compound, symmetry, case, functional, remark, result
SeO3, P-1, -, ML-r²SCAN, -, average linear thermal expansion coefficient at 300 K 25.3 10⁻⁶/K
GaAs0.25Sb0.75/Cd0.4375Mg0.5625Se on In0.75Al0.25As(001), -, -, ML-HSE06+SOC, this method failed a lab check, barrier height for electrons going from the first layer to the second layer -0.02 eV
rhombohedral Si₂₆Tl₃, R3m, -, ML-r2SCAN+rVV10, -, ΔEf 0.07 eV per atom
GdSeCl, P4/nmm, "(102) surface, from the bulk band edges", ML-HSE06, -, VBM depth below vacuum 5.99 eV